1. interface of Ge with Ge0.625Si0.375 (substrate: GaAs(001)): ML-HSE06 + spin-orbit coupling (remark: this method failed a lab check) valence band step from the second layer to the first layer 0.27 eV
2. orthorhombic NaTiAlO4 in Pmmn, no. 59, (102) surface: ML-r2SCAN E_vac − E_VBM 5.89 eV
3. tetragonal CaMgO2 in P4_2/nmc, no. 137: ML-r2SCAN incompressibility 127 GPa
4. Ga8SbAs7 in F-43m, Fe on Sb's site: ML-HSE06 (remark: further charges may be stable) charge-state transition level (0/1−) referenced to the VBM 0.13 eV
5. WO3 (001)/ScNbO4 (010) heterostructure: ML-r2SCAN+rVV10 with HSE06 band edges valence band step from the substrate to the film -0.84 eV
6. YCu2/Si (100) metal-semiconductor junction: ML-r2SCAN interface energy E_int -0.35 J m⁻²
7. monoclinic Au3Al2In3 in C2/m, no. 12, (001) surface: ML-RPBE RPBE-calculated adsorption energy E_ads for CO 0.01 eV
8. In2O3 in Pbcn, Au on O's site: ML-r2SCAN with HSE06 band edges (remark: further charges may be stable) charge-state transition level (0/1−) referenced to the VBM 2.42 eV